Estimated by a model fitted to DFT

[ML-predicted HSE06] wurtzite AlN, As_N-La_Al complex: binding energy of the +3 complex = 1.16 eV
[ML-HSE06] 4H-SiC (P63mc), As-on-Si substitution directly beside the Mg-on-C substitution: defect-pair binding energy for As_Si(+1) + Mg_C(-1) → As_Si–Mg_C(0) = 1.47 eV
[ML-estimated HSE06] B4 ZnO, In replacing a Zn atom paired with a Te_O substitution: binding energy (positive if they attract) (In_Zn(+1) + Te_O(0) → In_Zn–Te_O(+1)) = 0.01 eV
[surrogate HSE06] alpha-Al2O3, Hf_Al-Cu_i pair: binding energy of the complex formed via Hf_Al(-1) + Cu_i(-1) → Hf_Al–Cu_i(-2) = 1.55 eV
[surrogate HSE06] bixbyite In2O3, C_In-Ca_In pair: fixed-charge binding energy for C_In(+2) + Ca_In(0) → C_In–Ca_In(+2) = 1.17 eV
[estimated HSE06] rutile GeO2, P on O's site next to interstitial Cu: binding energy (positive if they attract) (between neutral defects) = 2.7 eV
[ML-HSE06] β-Si3N4, Be on the Si sublattice with C substituting for Si as its nearest neighbour: pair binding energy (Be_Si(-2) + C_Si(-2) → Be_Si–C_Si(-4)) = -1.3 eV
[estimated HSE06] monoclinic HfO2, nearest-neighbour configuration of interstitial N and N at an interstitial site: neutral binding energy = 1.87 eV